At the ML-r²SCAN level, orthorhombic Sr2Pd3Zn (#38) shows a −ε′/ε″ (633 nm) of 0.19.